ML estimates for possibly hypothetical materials (not calculations)

ML-DFT (r2SCAN) run on Gd3Bi5O12 [I-43m, cubic] finished: effective mass of a hole (m*h) = 5.9 mₑ
ML-r2SCAN+U run on BaCrF4 [P-3m1, trigonal] finished: effective mass of a hole (m*h) = 18.0 mₑ
ML-r2SCAN+rVV10 run on Sr2HoGaTe5 [Cmc2_1, orthorhombic] finished: effective mass of a hole (m*h) = 0.70 mₑ
ML-r2SCAN+U run on CaMnAlO4 [Pnma] finished: effective mass of a hole (m*h) = 2.88 mₑ
ML-r2SCAN+rVV10 run on C16H24N2MnO10W2 [P-1, triclinic] finished: effective mass of a hole (m*h) = 25.0 mₑ
ML-r2SCAN+U run on Ca2MoO4 [C2/m, monoclinic] finished: effective mass of a hole (m*h) = 3.3 mₑ
ML-r2SCAN+rVV10 run on Rb2LiTiSb2 [Ibam, orthorhombic] finished: effective mass of a hole (m*h) = 12.4 mₑ
ML-r2SCAN+rVV10 run on C5HBrClO3S [P21/c] finished: effective mass of a hole (m*h) = 5.0 mₑ
ML-HSE06+SOC run on Hf2Tl6Ru4O15 [P-1, triclinic] finished: effective mass of a hole (m*h) = 4.1 mₑ
ML-r2SCAN+rVV10 run on C12H10Na2O6P2 [C2/c] finished: effective mass of a hole (m*h) = 6.9 mₑ
ML-r2SCAN+rVV10 run on Rb7MgCd28P2N21 [Cc] finished: effective mass of a hole (m*h) = 2.37 mₑ
ML-DFT (r2SCAN) run on Na5TaO5 [C2/m, monoclinic] finished: effective mass of a hole (m*h) = 5.4 mₑ
ML-r2SCAN+rVV10 run on RbK2AgBr4 [Cmcm, orthorhombic] finished: effective mass of a hole (m*h) = 3.6 mₑ
ML-r2SCAN+rVV10 run on CsTl2YBr6 [R3, rhombohedral] finished: effective mass of a hole (m*h) = 2.54 mₑ
ML-r2SCAN+rVV10 run on N16H10IClO [P-1, triclinic] finished: effective mass of a hole (m*h) = 11.6 mₑ
ML-r2SCAN+rVV10 run on Cd3PI2 [P-3m1, trigonal] finished: effective mass of a hole (m*h) = 0.63 mₑ
ML-r2SCAN+rVV10 run on InSnTe3 [P-31m, trigonal] finished: effective mass of a hole (m*h) = 0.57 mₑ
ML-DFT (r2SCAN) run on AgAs2O6 [C2/c, monoclinic] finished: effective mass of a hole (m*h) = 3.19 mₑ
ML-DFT (r2SCAN) run on Ca5O4Cl2 [Ibam] finished: effective mass of a hole (m*h) = 2.95 mₑ
ML-DFT (r2SCAN) run on Mg5Ti3Al3Pb6S20 [P6_3mc, hexagonal] finished: effective mass of a hole (m*h) = 5.5 mₑ
ML-r2SCAN+U run on SrRh(AsO4)2 [P1, triclinic] finished: effective mass of a hole (m*h) = 6.9 mₑ
ML-DFT (r2SCAN) run on CaBiVO5 [Pbca] finished: effective mass of a hole (m*h) = 5.4 mₑ
ML-DFT (r2SCAN) run on gadolinium pyrosilicate [C2/m, monoclinic] finished: effective mass of a hole (m*h) = 3.3 mₑ
ML-r2SCAN+U run on UMn3Sb2Pb6O18 [Pmm2, orthorhombic] finished: effective mass of a hole (m*h) = 3.8 mₑ
ML-r2SCAN+rVV10 run on P18H24I2 [P-1] finished: effective mass of a hole (m*h) = 3.7 mₑ
an ML model of a calculation of effective masses (r2SCAN on HSE06's structure, without spin-orbit coupling) run on NaBe2YS4 [Pmn2_1, orthorhombic] finished: ⟨mh*⟩ = 0.94 mₑ
ML-r2SCAN+rVV10 run on K3USn2Se6 [C2/m] finished: effective mass of a hole (m*h) = 1.01 mₑ
ML-r2SCAN+rVV10 run on BaTl2Se2S4 [C2/c, monoclinic] finished: effective mass of a hole (m*h) = 0.86 mₑ
ML-r2SCAN+rVV10 run on Al2Cd3As4Se10 [P2_1/c, monoclinic] finished: effective mass of a hole (m*h) = 1.53 mₑ
ML-DFT (r2SCAN) run on BaSrScNbO6 [P-1, triclinic] finished: effective mass of a hole (m*h) = 2.87 mₑ
ML-DFT (r2SCAN) run on K6Si4O11 [P-62c, hexagonal] finished: effective mass of a hole (m*h) = 9.6 mₑ
ML-r2SCAN+U run on Zn3RuO5 [Pmn2_1, orthorhombic] finished: effective mass of a hole (m*h) = 3.7 mₑ